Neural-network predictions for real and hypothetical materials (not first-principles results)

[ML-r2SCAN with HSE06 band edges] ZrSiO4 (I41/a), Mn on Zr's site (remark: further charges may be stable): (0/+) CTL above the VBM = 0.86 eV